Estimates for ideal, clean interfaces

Formula  Method  Remark  Work of separation [J/m²]
Pnnm CuSe2(101) on P63/mmc BaAgP(10-10)  estimated r2SCAN+rVV10  this method failed a lab check: work of separation  0.93
cubic ErNiSb(110)/cubic Si(110)  estimated r2SCAN+rVV10  -  2.27
tetragonal TaAs(103)/tetragonal Fe2B(101)  estimated r2SCAN+rVV10  -  2.54
cubic YIr2(110)/monoclinic Ga2Se3(010)  estimated r2SCAN+rVV10  this method failed a lab check: work of separation  2.32
cubic BP(111)B/antifluorite Na2O(111)  estimated r2SCAN+rVV10  -  1.38
Pnma Cr3C(011) on Pm-3n Nb3Sn(100)  estimated r2SCAN+rVV10  -  4.54
Pm-3m HoMg(100) on P4/mmm TaRu(110)  estimated r2SCAN+rVV10  -  3.28
CsCl-type TiRe(100)/cubic ScAl3(100)  estimated r2SCAN+rVV10  -  4.48
Pnma Ca2Sn(001) on P-3m1 CaMg2N2(0001)  estimated r2SCAN+rVV10  -  0.91
tetragonal Nb3Si2(100)/cubic LaZn(110)  estimated r2SCAN+rVV10  -  2.87
orthorhombic ZrPtGe(001)/orthorhombic YF3(101)  estimated r2SCAN+rVV10  this method failed a lab check: work of separation  0.87
Pm-3m NdZn(110) on Pm-3m BaZrO3(110)  estimated r2SCAN+rVV10  this method failed a lab check: work of separation  1.39
Na(110)–diamond-type C(001) interface  estimated r2SCAN+rVV10  this method failed its lab check  1.21
hexagonal NbSi2(0001)/hexagonal Hf5Ge3(0001)  estimated r2SCAN+rVV10  -  3.74
orthorhombic Ru5Si3(010)/pyroxene-type BiGaO3(001)  estimated r2SCAN+rVV10  this method failed a lab check: work of separation  1.72
orthorhombic WTe2(001)/B3 AlSb(110)  estimated r2SCAN+rVV10  this method failed a lab check: work of separation  0.2
cubic ScPd3(110)/orthorhombic perovskite LaCrO3(001)  estimated r2SCAN+rVV10  this method failed a lab check: work of separation  2.25
F-43m BN(110) on P-3m1 MgI2(0001)  estimated r2SCAN+rVV10  -  0.29
rhombohedral NiS(10-11)/cubic PbS(100)  estimated r2SCAN+rVV10  this method failed a lab check: work of separation  0.52
Na(110)–Bi2O3(010) interface  estimated r2SCAN+rVV10  this method failed a lab check: a work of adhesion's change between two substrates  0.61
body-centered cubic Mo(110)/orthorhombic Bi2TeO6(010)  estimated r2SCAN+rVV10  this method failed a lab check: work of separation  3.51
Ag(111) on LiTaO3(11−20) (lithium niobate structure)  estimated r2SCAN+rVV10  this method failed a lab check: a work of adhesion's change between two substrates  0.68
cubic CoAl(111)/tetragonal Nb5Se4(100)  estimated r2SCAN+rVV10  -  2.28
P63/mmc Re(0001) on Fm-3m Co(111)  estimated r2SCAN+rVV10  -  4.7
Pnnm FeAs2(101) on Imma Zn2SnO4(001) [spinel (100)]  estimated r2SCAN+rVV10  -  1.52
trigonal Sc2C(0001)/scheelite-type CaZnF4(101)  estimated r2SCAN+rVV10  this method failed a lab check: work of separation  2.95
rhombohedral Sr2NBr(10-14)/cubic CuBr(110)  estimated r2SCAN+rVV10  -  0.77
tetragonal CoPt(101)/orthorhombic Cu2ZnSiS4(010)  estimated r2SCAN+rVV10  this method failed a lab check: work of separation  1.13
monoclinic Pd5B2(100)/ferroelectric orthorhombic HfO2(210)  estimated r2SCAN+rVV10  this method failed a lab check: work of separation  1.4
NiAl(110)–YF3(111) interface  estimated r2SCAN+rVV10  this method failed a lab check: a work of adhesion's change between two substrates  0.66
Ba(110)–LaInO3(010) interface  estimated r2SCAN+rVV10  this method failed a lab check: a work of adhesion's change between two substrates  3.02
monoclinic MoTe2(001)/NaCl-type InTe(100)  estimated r2SCAN+rVV10  -  0.36